# Neural-network predictions for materials that may not exist

compound, space group, case, functional, remark, result
PdZrS2, P3m1, "vacancy on the S sublattice, in the growth regime where the defect forms most readily", ML-r²SCAN+rVV10 with HSE06 band edges, further charges may be stable, energy of defect formation with the Fermi level at the gap centre 2.02 eV
Bi2Te3O12, P21/c, H interstitial, "an ML model of the study of a defect (r²SCAN, against HSE06's band edges)", further charges may be stable, "defect formation energy E_f (EF at midgap, most favorable chemical potentials) 0.00 eV"
BaLuAuTeSe2, Cmcm, "Zr substituting for Lu, in the growth regime where the defect forms most readily", ML-r²SCAN+rVV10 with HSE06 band edges, further charges may be stable, energy of defect formation with the Fermi level at the gap centre 0.96 eV
Ca2ZnO3, Cmc21, "Co substituting for Zn, in the growth regime where the defect forms most readily", ML-r²SCAN with HSE06 band edges, further charges may be stable, energy of defect formation with the Fermi level at the gap centre 0.01 eV
Bi3O2S3, I4/mmm, "H interstitial, in the growth regime where the defect forms most readily", ML-r²SCAN+rVV10 with HSE06 band edges, further charges may be stable, energy of defect formation with the Fermi level at the gap centre 0.82 eV
BeSiAsSb, R-3, "Be vacancy, in the growth that favours it most", ML-r²SCAN with HSE06 band edges, further charges may be stable, energy of defect formation with the Fermi level at the gap centre 1.36 eV
Zn4TeSe3, R3m, "Zn vacancy, in the growth that favours it most", ML-r²SCAN+rVV10 with HSE06 band edges, further charges may be stable, energy of defect formation with the Fermi level at the gap centre 0.60 eV
BaTi(PO4)2, C2/m, "interstitial Ba, in the growth that favours it most", ML-r²SCAN with HSE06 band edges, further charges may be stable, energy of defect formation with the Fermi level at the gap centre -0.06 eV